Approximate values: calculated results with some random noise added.

Applied to diffusion of the Fe_Al-v_Al complex in aluminum arsenide (AlAs) (charge state -3, unpaired electrons: 5), approximate r2SCAN gives the E_mig for 3D diffusion as 1.2 eV.
Evaluating the E_mig for 3D diffusion for Hf_i diffusion in indium phosphide (InP) (charge state +4) with approximate HSE06 gives about 2.74 eV.
Next is H_i diffusion in tetragonal tin monoxide (P4/nmm, charge state +1), where approximate HSE06 puts the 2D migration barrier in the (0 0 1) plane at about 0.5 eV.
The migration barrier along [1 0 1] that approximate HSE06 assigns to Sn_i diffusion in monoclinic zirconia (P2_1/c, charge state 0) is 1.8 eV.
